Surrogate-model predictions

compound	theory	W_sep [J m⁻²]
CaAg(001) on top of Rh(111)	ML-estimated r²SCAN+rVV10	2.8
Zn(0001) on top of AuSn(10-11)	ML-estimated r²SCAN+rVV10	1.4
NiSb2(101) on top of AuZn(100)	ML-estimated r²SCAN+rVV10	1.9
Mg2GeO4(110) on top of PtAs2(110)	ML-estimated r²SCAN+rVV10	1.6